formula; theory; remark; result
Al0.125Ga0.875P/In0.625Al0.375P heterostructure, pseudomorphic on GaAs(001); ML-HSE06+SOC; this method failed a lab check; CBO (In0.625Al0.375P − Al0.125Ga0.875P) 0.27 eV
In0.5Al0.3125Ga0.1875As/MgSe on InP(001); ML-HSE06+SOC; this method failed a lab check; CBO (MgSe − In0.5Al0.3125Ga0.1875As) 0.67 eV
Al0.625Ga0.375As0.3125P0.6875/In0.625Al0.3125Ga0.0625P heterostructure, pseudomorphic on GaAs(001); ML-HSE06+SOC; this method failed a lab check; CBO (In0.625Al0.3125Ga0.0625P − Al0.625Ga0.375As0.3125P0.6875) 0.28 eV
CdS0.75Te0.25/Al0.125Ga0.875As heterostructure, pseudomorphic on GaAs0.0625Sb0.9375(001); ML-HSE06+SOC; this method failed a lab check; CBO (Al0.125Ga0.875As − CdS0.75Te0.25) 0.00 eV
InAs0.1875P0.8125/In0.25Al0.75As0.1875Sb0.8125 on GaP0.25Sb0.75(110); ML-HSE06+SOC; this method failed a lab check; CBO (In0.25Al0.75As0.1875Sb0.8125 − InAs0.1875P0.8125) 0.72 eV
In0.3125Al0.6875As0.5625P0.4375/GaAs0.5625P0.4375 on AlSb(110); ML-HSE06+SOC; this method failed a lab check; CBO (GaAs0.5625P0.4375 − In0.3125Al0.6875As0.5625P0.4375) -0.53 eV
In0.1875Ga0.8125As0.0625Sb0.9375/InAs0.1875P0.5Sb0.3125 on GaSb(001); ML-HSE06+SOC; this method failed a lab check; CBO (InAs0.1875P0.5Sb0.3125 − In0.1875Ga0.8125As0.0625Sb0.9375) -0.40 eV
Si/InAs0.5P0.5 on GaAs(001); ML-HSE06+SOC; this method failed a lab check; CBO (InAs0.5P0.5 − Si) 0.19 eV
InAs0.1875P0.8125/In0.625Ga0.375As heterostructure, pseudomorphic on InP(001); ML-HSE06+SOC; this method failed a lab check; CBO (In0.625Ga0.375As − InAs0.1875P0.8125) -0.30 eV
GaAs0.5625P0.4375/Si0.5625Ge0.4375 heterostructure, pseudomorphic on AlP(001); ML-HSE06+SOC; this method failed a lab check; CBO (Si0.5625Ge0.4375 − GaAs0.5625P0.4375) -0.41 eV
Ge0.875Sn0.125/Zn0.4375Cd0.5625S heterostructure, pseudomorphic on Ge(001); ML-HSE06+SOC; this method failed a lab check; CBO (Zn0.4375Cd0.5625S − Ge0.875Sn0.125) -0.14 eV
In0.0625Al0.9375N/Al0.125Ga0.875N heterostructure, pseudomorphic on GaN(0001); ML-HSE06+SOC; this method failed a lab check; CBO (Al0.125Ga0.875N − In0.0625Al0.9375N) -0.85 eV
In0.5Al0.1875Ga0.3125As/Cd0.1875Mg0.8125Se heterostructure, pseudomorphic on Zn0.03Cd0.97S(001); ML-HSE06+SOC; this method failed a lab check; CBO (Cd0.1875Mg0.8125Se − In0.5Al0.1875Ga0.3125As) 0.53 eV
Si0.03125Ge0.96875/Si0.1875Ge0.8125 heterostructure, pseudomorphic on ZnSe(001); ML-HSE06+SOC; this method failed a lab check; CBO (Si0.1875Ge0.8125 − Si0.03125Ge0.96875) 0.04 eV
ZnS0.125Se0.875/In0.3125Al0.6875P heterostructure, pseudomorphic on Al0.25Ga0.75As(001); ML-HSE06+SOC; this method failed a lab check; CBO (In0.3125Al0.6875P − ZnS0.125Se0.875) -0.04 eV
Hg0.5Zn0.125Mg0.375S0.375Se0.5Te0.125/Al0.5625Ga0.4375Sb heterostructure, pseudomorphic on InP(001); ML-HSE06+SOC; this method failed a lab check; CBO (Al0.5625Ga0.4375Sb − Hg0.5Zn0.125Mg0.375S0.375Se0.5Te0.125) 1.02 eV
Hg0.625Mg0.375Te/MgTe on CdTe(110); ML-HSE06+SOC; this method failed a lab check; CBO (MgTe − Hg0.625Mg0.375Te) 1.42 eV
GaAs0.625Sb0.375/GaP0.25Sb0.75 heterostructure, pseudomorphic on Hg0.1875Cd0.8125S(110); ML-HSE06+SOC; this method failed a lab check; CBO (GaP0.25Sb0.75 − GaAs0.625Sb0.375) 0.40 eV
Si0.5625Ge0.4375/In0.3125Al0.6875P on Ge(110); ML-HSE06+SOC; this method failed a lab check; CBO (In0.3125Al0.6875P − Si0.5625Ge0.4375) 0.19 eV
AlAs/Al0.3125Ga0.6875As on GaAs(001); ML-HSE06+SOC; this method failed a lab check; CBO (Al0.3125Ga0.6875As − AlAs) 0.15 eV
MgS/Si0.5Ge0.5 heterostructure, pseudomorphic on Ge(001); ML-HSE06+SOC; this method failed a lab check; CBO (Si0.5Ge0.5 − MgS) -0.59 eV
GaP/In0.3125Ga0.6875As heterostructure, pseudomorphic on GaAs(001); ML-HSE06+SOC; this method failed a lab check; CBO (In0.3125Ga0.6875As − GaP) -0.32 eV
GaAs0.125P0.875/InP heterostructure, pseudomorphic on GaP(001); ML-HSE06+SOC; this method failed a lab check; CBO (InP − GaAs0.125P0.875) -0.52 eV
Zn0.625Cd0.375Se/Cd0.5625Mg0.4375S0.3125Se0.6875 heterostructure, pseudomorphic on ZnTe(110); ML-HSE06+SOC; this method failed a lab check; CBO (Cd0.5625Mg0.4375S0.3125Se0.6875 − Zn0.625Cd0.375Se) 0.28 eV